ML-DFT (r2SCAN) predicts that Rh/Ta site exchange in Ta3Rh in Pm-3n, no. 223 (charge: 0) has an E_f (close antisite pair) of 1.6 eV. ML-DFT (r2SCAN) gives Mg/Ta site exchange in Cs4Mg8Ta4TeO23 in Pmma, no. 51 (charge: 0) an E_f (close antisite pair) of 1.6 eV. ML-DFT (r2SCAN) gives Co/Fe site exchange in LuFe2Co3 in P-62m, no. 189 (charge: 0) an E_f (close antisite pair) of 0.1 eV. ML-r²SCAN+rVV10 predicts that O/La site exchange in La3VO7 in P63, no. 173 (charge: 0) has an E_f (close antisite pair) of 7.7 eV. ML-DFT (r2SCAN) gives Tc and Y on each other's sites in Y2Tc3Si4 in P21/c (charge: 0) an E_f (close antisite pair) of 3.4 eV. ML-DFT (r2SCAN) predicts that Li/Si site exchange in LiNi2Si4 in R-3m, no. 166 (charge: 0) has an E_f (close antisite pair) of 1.1 eV. ML-DFT (r2SCAN) gives Pd/Ge site exchange in InPd4GeP2 in P4/nmm, no. 129 (charge: 0) an E_f (close antisite pair) of 1.4 eV. ML-DFT (r2SCAN) predicts that Al and Pd on each other's sites in Ba3Al11GePd10 in I4/mmm (charge: 0) has an E_f (close antisite pair) of 0.9 eV. ML-DFT (r2SCAN) gives Ca/Cd site exchange in CaCd3S4 in Pmn21, no. 31 (charge: 0) an E_f (close antisite pair) of 0.3 eV. ML-DFT (r2SCAN) predicts that Ru and V on each other's sites in Ga2V3Ru in P63/mmc (charge: 0) has an E_f (close antisite pair) of 0.3 eV. ML-DFT (r2SCAN) predicts that Hf/Zr site exchange in HfZrS4 in P-1, no. 2 (charge: 0) has an E_f (close antisite pair) of -0.1 eV. ML-DFT (r2SCAN) gives Ag/Sn site exchange in ScAgSn in P63mc, no. 186 (charge: 0) an E_f (close antisite pair) of 1.8 eV. ML-DFT (r2SCAN) gives Pb/Na site exchange in NaSc6Al9Pd3Pb2 in P-3m1, no. 164 (charge: 0) an E_f (close antisite pair) of 0.8 eV. ML-DFT (r2SCAN) predicts that Te/Cu site exchange in Cu3Te2S2 in C2/m, no. 12 (charge: 0) has an E_f (close antisite pair) of 1.7 eV. ML-r²SCAN+U gives Y/Zn site exchange in ZnY2O4 in Fd-3m, no. 227 (charge: 0) an E_f (close antisite pair) of 0.8 eV. ML-r²SCAN+rVV10 gives Cr/Sc site exchange in ScCr3S6 in P21/m, no. 11 (charge: 0) an E_f (close antisite pair) of 1.1 eV. ML-r²SCAN+rVV10 gives Ge/Si site exchange in GeSiSe3 in P21/c, no. 14 (charge: 0) an E_f (close antisite pair) of 1.3 eV. ML-DFT (r2SCAN) predicts that Cu and Sc on each other's sites in Cu2Sc2O5 in Pna21 (charge: 0) has an E_f (close antisite pair) of 1.3 eV. ML-r²SCAN+U predicts that Pd and Ru on each other's sites in Ba3PdRu2O9 in P63/mmc (charge: 0) has an E_f (close antisite pair) of 1.2 eV. ML-DFT (r2SCAN) gives S/Ge site exchange in Ge(SO4)2 in C2/c, no. 15 (charge: 0) an E_f (close antisite pair) of 2.4 eV. ML-DFT (r2SCAN) predicts that Ga and Sc on each other's sites in Zr3Sc9Ga3Ge in F-43m (charge: 0) has an E_f (close antisite pair) of 1.2 eV. ML-DFT (r2SCAN) predicts that Ru and Si on each other's sites in Y2RuSi in Amm2 (charge: 0) has an E_f (close antisite pair) of 1.2 eV. ML-DFT (r2SCAN) gives In/Pt site exchange in Pt2In3 in P-3m1, no. 164 (charge: 0) an E_f (close antisite pair) of 2.2 eV. ML-DFT (r2SCAN) predicts that C/Zr site exchange in Zr5NbC5 in C2/m, no. 12 (charge: 0) has an E_f (close antisite pair) of 11.8 eV.